{"compound": "Al0.8125In0.1875N/GaN on In0.045Ga0.955N(0001)", "method": "ML-HSE06 + SOC", "predicted band gap of GaN [eV]": 3.18}